Surrogate-model predictions

formula  method  remark  W_sep [J/m²]
AgMg(110)/PtSi(210) (MnP structure) interface  ML-predicted r²SCAN+rVV10  this method has passed no lab check, and failed one on pairs that react  2.14
film of hexagonal Ta5N6(0001) on cubic Xe(100)  ML-predicted r²SCAN+rVV10  this method failed a lab check: work of separation  0.29
film of pyrite-type RuTe2(110) on cubic SrO(100)  ML-predicted r²SCAN+rVV10  -  0.48
film of orthorhombic SrH2(100) on rhombohedral RbDyO2(10-14)  ML-predicted r²SCAN+rVV10  -  0.82
Pbcn Mo2C(101) on Pnma TlF3(010)  ML-predicted r²SCAN+rVV10  this method failed a lab check: work of separation  4.4
film of orthorhombic TiSi(110) on fcc Pt(110)  ML-predicted r²SCAN+rVV10  -  4.68
film of tetragonal YSi2(001) on cubic MgAu(100)  ML-predicted r²SCAN+rVV10  -  2.37
Pt(111)/B2O3(01−11) (trigonal boria structure) interface  ML-predicted r²SCAN+rVV10  this method failed a lab check: a work of adhesion's change between two substrates  0.4
film of hexagonal Co(0001) on tetragonal BaWO4(101)  ML-predicted r²SCAN+rVV10  this method failed a lab check: work of separation  0.5
CuAu(101)/TaN(001) (rock salt structure) interface  ML-predicted r²SCAN+rVV10  this method has passed no lab check, and failed one on pairs that react  2.21
Re(0001) on Mo2N(100) (anti-anatase structure)  ML-predicted r²SCAN+rVV10  this method has passed no lab check, and failed one on pairs that react  4.09
film of delafossite PtCoO2(01-12) on cubic AcH2(110)  ML-predicted r²SCAN+rVV10  -  2.23
film of bcc Ra(110) on C15 YRh2(111)  ML-predicted r²SCAN+rVV10  -  1.68
Pcca BiGaO3(001) on I-42m NiSi3P4(100)  ML-predicted r²SCAN+rVV10  -  1.09
P21/m HfTe3(001) on Fm-3m MgO(100)  ML-predicted r²SCAN+rVV10  this method failed a lab check: work of separation  0.48
P21/m Bi2In4S9(001) on F-43m GaSb(110)  ML-predicted r²SCAN+rVV10  -  0.72